Estimated by a model fitted to DFT

| compound | symmetry | system | theory | result |
|---|---|---|---|---|
| BAs | F-43m | hydrogen migration by the interstitial mechanism, zinc-blende, charge -1 | ML-estimated HSE06 | migration enthalpy 1.02 eV |
| SiC | - | vacancy-assisted Hf on C sites (with V_C) carrying total charge -2, 4H | surrogate r2SCAN | rate-limiting migration barrier 4.18 eV |
| monoclinic HfO2 | - | interstitial Bi atoms carrying total charge +1 | ML-estimated r2SCAN | rate-limiting migration barrier 2.17 eV |
| ZnO | P63mc | interstitial Pd atom, q = +2, wurtzite | ML-r2SCAN | migration energy 1.01 eV |
| Sc2O3 | Ia-3 | interstitial Ta diffusion, bixbyite, charge +1 | surrogate r2SCAN | diffusion barrier 2.22 eV |
| WSe2 | P63/mmc | Pt migration by the interstitial mechanism, bulk 2H, charge 0 | estimated r2SCAN | activation energy for migration 1.05 eV |
| Y2O3 | - | -2 state of S interstitial, bixbyite | ML-estimated r2SCAN | long-range migration barrier 1.63 eV |
| TaC | Fm-3m | migration of interstitial fluorine, rock-salt | ML-estimated r2SCAN | hopping barrier for long-range diffusion 1.28 eV |
| In2O3 | Ia-3 | Si interstitial in charge state +2, bixbyite | estimated r2SCAN | migration barrier 1.6 eV |
| GaP | F-43m | Mo atom at an interstitial site [0], zinc-blende | ML-estimated HSE06 | hopping barrier for long-range diffusion 1.44 eV |
| Ga2O3 | C2/m | diffusing Re interstitials [+2], β-phase | ML-estimated r2SCAN | kinetic barrier to long-range diffusion 1.06 eV |
| zinc-blende ZnS | - | interstitial vanadium diffusion, q = +3 | surrogate HSE06 | migration barrier 1.4 eV |
| ZrO2 | - | Co interstitial carrying total charge +3, monoclinic | estimated r2SCAN | rate-limiting migration barrier 3.19 eV |
| silicon | - | C on interstitial sites in charge state +2 | ML-estimated r2SCAN | migration enthalpy 0.79 eV |
| YOF | - | Sr_Y bound to a nearest-neighbour Y vacancy with charge -4, rhombohedral | ML-predicted r2SCAN | migration enthalpy 2.93 eV |
| bulk 2H-WS2 | - | Zr interstitial with charge +2 | ML-predicted HSE06 | diffusion barrier 1.55 eV |
| α-quartz SiO2 | - | Se on O moving with a neighbouring V_O in the 0 charge state | ML-predicted r2SCAN | migration barrier 4.97 eV |
| MgO | - | interstitial Fe, q = +3, rock-salt | ML-predicted HSE06 | kinetic barrier to long-range diffusion 0.8 eV |
| CdTe | F-43m | S atom at an interstitial site in charge state 0, zinc-blende | ML-r2SCAN | kinetic barrier to long-range diffusion 0.55 eV |
| CaF2 | - | Br on interstitial sites with charge +1, fluorite-type | ML-estimated r2SCAN | long-range migration barrier 1.11 eV |
| SnO | - | Ta_i^+5, tetragonal | ML-HSE06 | rate-limiting migration barrier 1.48 eV |
| Al2O3 | R-3c | Cd substituting Al and migrating via a Al vacancy with charge -4, corundum | ML-HSE06 | rate-limiting migration barrier 2.45 eV |
| Cu2O | Pn-3m | hafnium migration by the interstitial mechanism, cuprite, charge +4 | ML-r2SCAN | long-range migration barrier 1.14 eV |
| β-Si3N4 | - | Fe_int, q = +2 | ML-estimated r2SCAN | energy barrier for diffusion (excluding formation) 0.32 eV |